Rough figures, taken from calculations and perturbed at random.

The predicted CBO (SrMg2As2 relative to CdS) for SrMg2As2(10-11) grown on hexagonal CdS(10-10), using approximate r²SCAN+rVV10 with HSE06 band edges, is about 1.31 eV.
The predicted VBO (CoAsS relative to AgCoO2) for Pca21 CoAsS(120) on P63/mmc AgCoO2(10-10), using approximate r²SCAN+rVV10 with HSE06 band edges, is about 0.16 eV.
Next is a ZrS2/ZrSSe van der Waals heterostructure (remark: this method failed a lab check: barrier for holes), where approximate r²SCAN+rVV10 with HSE06 band edges puts the VBO (ZrSSe relative to ZrS2) at about 0.76 eV.
Turning to ZrS3 on In2Se3-oct (remark: this method failed a lab check: barrier for holes), the approximate r²SCAN+rVV10 with HSE06 band edges VBO (In2Se3-oct relative to ZrS3) amounts to 0.0 eV.
The approximate r²SCAN+rVV10 with HSE06 band edges data give the CBO (ZrS3 relative to In2Se3-oct) for a ZrS3/In2Se3-oct van der Waals heterostructure as about 0.67 eV.
We report the approximate HSE06 metastable (+3/+2) triple donor level above the valence band for N on O's site next to W on Hf's site in HfZrO4 (Pc, an ordered alloy) (remark: a level of N_O–W_Hf may be missing) as about 1.67 eV.
Turning to S migration by the vacancy mechanism in GaN (P63mc, wurtzite, on N's site, paired with a vacancy of N, charge +2) (remark: The guest and the vacancy have formal charges of one sign, so they may repel, and be kept together only by the definition), the approximate r²SCAN energy barrier for migration within the (0 0 1) plane amounts to 4.26 eV.
The approximate r²SCAN value of the (0/-1) acceptor level above the valence band for Mg on Ga's site next to O on As's site in zinc-blende GaAs (F-43m) is 1.39 eV.
Turning to Cl as an interstitial at the interface of Al0.25Ga0.75N on GaN(0001) (2.85×10¹⁴ per cm²) (remark: a nearly equal site gives another shift), the approximate r²SCAN change in the band discontinuities ΔE_v and ΔE_c (Al0.25Ga0.75N minus GaN) amounts to about 1.10 eV.
In the case of substitutional Se on Si site 2 (1 Ge and 3 Si neighbors) in layer 3 of the a-Ti0.33(Si,Ge)0.67/Si0.5Ge0.5 interface (sample 4), the impurity segregation energy from the bulk from approximate HSE06+SOC is about -1.07 eV.
